Surrogate-model predictions

* zinc-blende SiGe, Mg at the Si position adjacent to As at the Si position, ordered arrangement of the alloy atoms: ML-predicted HSE06 hybrid DFT binding energy (positive if they attract) (Fermi level at the conduction band's bottom) 0.63 eV
* β-Si3N4 in P63/m, Fe on Si's site next to Sc on Si's site: estimated HSE06 hybrid DFT binding energy (positive if they attract) (Fe_Si(-2) + Sc_Si(-1) → Fe_Si–Sc_Si(-3)) -1.02 eV
* wurtzite BeO in P63mc, interstitial K next to interstitial Li: ML-predicted HSE06 hybrid DFT binding energy (positive if they attract) (K_i(-1) + Li_i(-1) → K_i–Li_i(-2)) 0.35 eV
* wurtzite GaN in P6$_{3}$mc, Fe interstitial adjacent to As at the N position: ML-predicted HSE06 hybrid DFT binding energy (positive if they attract) (As_N(+1) + Fe_i(+2) → As_N–Fe_i(+3)) 0.27 eV
* monoclinic ZrO2 in P21/c, Si on O's site next to interstitial H: estimated HSE06 hybrid DFT binding energy (positive if they attract) (Si_O(-2) + H_i(+1) → Si_O–H_i(-1)) 1.5 eV
* 4H-SiC in P6$_{3}$mc, K interstitial adjacent to the H interstitial: estimated HSE06 hybrid DFT binding energy (positive if they attract) (Fermi level at the conduction band's bottom) 0.89 eV
* zinc-blende GaAs, Be interstitial adjacent to Cd at the Ga position: ML-HSE06 hybrid DFT binding energy (positive if they attract) (between neutral defects) 1.65 eV
* w-AlN, Cr interstitial adjacent to Sn at the Al position: ML-predicted HSE06 hybrid DFT binding energy (positive if they attract) (Fermi level at the valence band's top) -1.73 eV
* monoclinic HfO2 in P21/c, interstitial N next to interstitial Ni: surrogate HSE06 hybrid DFT binding energy (positive if they attract) (Fermi level at the host's own trapped hole's level) -1.84 eV
* alpha-quartz SiO$_{2}$, Cr interstitial adjacent to B at the Si position: ML-HSE06 hybrid DFT binding energy (positive if they attract) (between neutral defects) 4.81 eV
* A-type La$_{2}$O$_{3}$, Sr at the La position adjacent to Ga at the La position: surrogate HSE06 hybrid DFT binding energy (positive if they attract) (Ga_La(+1) + Sr_La(0) → Ga_La–Sr_La(+1)) 0.55 eV
* CuAu-type InGaAs$_{2}$, Co interstitial adjacent to Zn at the Ga position, ordered arrangement of the alloy atoms: estimated HSE06 hybrid DFT binding energy (positive if they attract) (Zn_Ga(-1) + Co_i(+1) → Zn_Ga–Co_i(0)) 0.46 eV
* zinc-blende InP, La at the In position adjacent to C at the P position: estimated HSE06 hybrid DFT binding energy (positive if they attract) (C_P(-1) + La_In(0) + h⁺ → C_P–La_In(0)) 0.28 eV
* 2H-WS2 in P63/mmc, interstitial Fe next to interstitial Ni: ML-predicted HSE06 hybrid DFT binding energy (positive if they attract) (Fe_i(+1) + Ni_i(0) → Fe_i–Ni_i(+1)) 0.17 eV
* zincite (ZnO), Cl at the O position adjacent to As at the Zn position: ML-HSE06 hybrid DFT binding energy (positive if they attract) (between neutral defects) -0.54 eV
* ZrSiO4 in I41/amd, F on O's site next to Ti on Si's site: estimated HSE06 hybrid DFT binding energy (positive if they attract) (F_O(-1) + Ti_Si(-1) → F_O–Ti_Si(-2)) 0.46 eV
* C in Fd-3m, O on C's site next to Sc on C's site: ML-predicted HSE06 hybrid DFT binding energy (positive if they attract) (O_C(+1) + Sc_C(0) → O_C–Sc_C(+1)) 4.88 eV
* zircon-type HfSiO$_{4}$, Ge at the Hf position adjacent to B at the Si position: estimated HSE06 hybrid DFT binding energy (positive if they attract) (B_Si(-1) + Ge_Hf(-2) → B_Si–Ge_Hf(-3)) -0.45 eV
* orthorhombic Si$_{2}$N$_{2}$O in Cmc2$_{1}$, Cl interstitial adjacent to antisite O on the N sublattice: ML-estimated HSE06 hybrid DFT binding energy (positive if they attract) (between neutral defects) 4.59 eV
* alpha-Al$_{2}$O$_{3}$, Sn at the Al position adjacent to Ge at the Al position: surrogate HSE06 hybrid DFT binding energy (positive if they attract) (Ge_Al(+1) + Sn_Al(+1) → Ge_Al–Sn_Al(+2)) -0.45 eV
* diamond cubic Si in Fd$\bar{3}$m, Na interstitial adjacent to the C interstitial: ML-predicted HSE06 hybrid DFT binding energy (positive if they attract) (between neutral defects) 1.2 eV
* rutile TiO$_{2}$, Sr at the Ti position adjacent to Mg at the Ti position: estimated HSE06 hybrid DFT binding energy (positive if they attract) (between neutral defects) 0.76 eV
* B1 MgO, Mg vacancy adjacent to Cl at the O position: estimated HSE06 hybrid DFT binding energy (positive if they attract) (between neutral defects) 7.64 eV
* cubic AlAs, H interstitial adjacent to In at the Al position: ML-estimated HSE06 hybrid DFT binding energy (positive if they attract) (In_Al(0) + H_i(+1) → In_Al–H_i(+1)) 0.11 eV